Calculated results with some random noise added

Compound; Case; Functional; Remark; Activation energy for migration (within the (0 0 1) plane) [eV]
SiC; N on the Si site paired with a Si vacancy with charge +1, 4H; approximate r2SCAN; "In r2SCAN a form with the empty site further from the guest, or the host further rearranged, lies up to 0.9 eV below the lowest compact form; In r2SCAN the search met a form with two or more host atoms on other elements' sites, 7.3 eV under the path's top; The program warned of excitonic_instability at the lowest form or on the highest hop, so an electronic state may not be the lowest; At the highest saddle the closed shell isn't the lowest electronic state"; 6.85